hexagonal Pr2RhPt3 (P63/mmc) / ML-r2SCAN / shear modulus μ 56 GPa
rhombohedral Mg2IrTcO6 (R3) / ML-r2SCAN / shear modulus μ 84 GPa
hexagonal RbK4AuP2 (P63/mmc) / ML-r2SCAN+rVV10 / shear modulus μ 9.8 GPa
cubic TiCuAuZn (F-43m) / ML-r2SCAN / shear modulus μ 33.0 GPa
PrIr2Zn4 (P42/mnm) / ML-r2SCAN / shear modulus μ 32.7 GPa
NaNi2Ge9 (P6/mmm) / ML-r2SCAN+rVV10 / shear modulus μ 30.2 GPa
orthorhombic FeIn2SbS7 (Imma) / ML-r2SCAN+U / shear modulus μ 29.5 GPa
hexagonal BaIn12O19 (P63mc) / ML-r2SCAN / shear modulus μ 57 GPa
Mg5Ge3 (P41212) / ML-r2SCAN / shear modulus μ 31.3 GPa
orthorhombic Mo3CoP4 (Pnnm) / ML-r2SCAN / shear modulus μ 125 GPa
orthorhombic BaZnPtTe3 (Pnma) / ML-r2SCAN / shear modulus μ 15.8 GPa
Zr10SGe10 (P63/mmc) / ML-r2SCAN / shear modulus μ 76 GPa